Estimated by a model fitted to DFT

ML-predicted HSE06 predicts that the H interstitial next to one Mn atom in place of a host Ga atom in zinc-blende GaP (F-43m) has a Fermi-level-dependent binding energy at the conduction band's bottom of -0.07 eV.